Rough figures, taken from calculations and perturbed at random.

For migration of the Mo$_{\mathrm{Ta}}$–Va$_{\mathrm{Ta}}$ pair in tantalum metal (Im-3m, bcc), the E$_f$^vac at the approximate r²SCAN level of theory is about 3.28 eV.
For migration of the Al$_{\mathrm{Ta}}$–Va$_{\mathrm{Ta}}$ pair in tantalum metal (Im-3m, bcc), the E$_f$^vac at the approximate r²SCAN level of theory is about 2.97 eV.
Question: For migration of the Ta$_{\mathrm{Al}}$–Va$_{\mathrm{Al}}$ pair in aluminum (Fm-3m, fcc), what is the E$_f$^vac in approximate r²SCAN? Answer: about 0.66 eV.
For migration of the Ru$_{\mathrm{Ni}}$–Va$_{\mathrm{Ni}}$ pair in nickel (Fm-3m, fcc), approximate r²SCAN gives the E$_f$^vac as about 1.17 eV.
Our approximate r²SCAN estimate of the E$_f$^vac for migration of the Ni$_{\mathrm{Ru}}$–Va$_{\mathrm{Ru}}$ pair in ruthenium metal (P6$_3$/mmc, hcp) is 2.56 eV.
For migration of the Nb$_{\mathrm{Ru}}$–Va$_{\mathrm{Ru}}$ pair in ruthenium metal (P6$_3$/mmc, hcp), approximate r²SCAN gives the E$_f$^vac as about 2.20 eV.
The approximate r²SCAN E$_f$^vac for migration of the Cu$_{\mathrm{Ni}}$–Va$_{\mathrm{Ni}}$ pair in nickel (Fm-3m, fcc) is 1.87 eV.
Checked the approximate r²SCAN E$_f$^vac for migration of the Nb$_{\mathrm{Ta}}$–Va$_{\mathrm{Ta}}$ pair in tantalum metal (Im-3m, bcc) and got 2.94 eV.
Based on approximate r²SCAN, the E$_f$^vac for Co migration by the vacancy mechanism in Ti (P63/mmc, hcp, on Ti's site, paired with a vacancy of Ti) (remark: The search reached its limit of time before it had tried every likely hop, so a lower path is likelier than usual) is estimated at 2.3 eV.
Evaluating the E$_f$^vac for migration of the Al$_{\mathrm{Ru}}$–Va$_{\mathrm{Ru}}$ pair in ruthenium metal (P6$_3$/mmc, hcp) with approximate r²SCAN gives 2.9 eV.
